Neither calculated nor measured, every value below is a machine-learned model's estimate of what the named method would find. Some random noise has been added.

Turning to 1L MoTe2 containing one gold atom adsorbed on the sheet and the Ca_Te substitutional defect as nearest neighbours, the surrogate HSE06 neutral complex binding energy amounts to 1.5 eV.
Next is the complex formed by F at an interstitial site and a Na substitutional on Ga (F_i–Na_Ga) in gallium(III) nitride (GaN), where surrogate HSE06 puts the E_bind (neutral pair from neutral constituents, energy cost of separating the pair) at 1.13 eV.
Method: surrogate HSE06; property: defect binding energy (pair and separate parts all uncharged, positive means bound); structure: the platinum adatom and an extra silver atom on the monolayer on neighbouring sites in 1L WSe2; value: about 1.3 eV.
For Al-site Pt neighboring interstitial Hf in wurtzite aluminum nitride, surrogate HSE06 gives the Eb (neutral pair from neutral constituents, > 0 is attractive) as 4.7 eV.
